{"compound": "Er2ZrO5", "space_group": "C2/c", "method": "ML-hybrid DFT (HSE06)", "remark": "4f levels left out", "estimated bandgap energy [eV]": 5.63}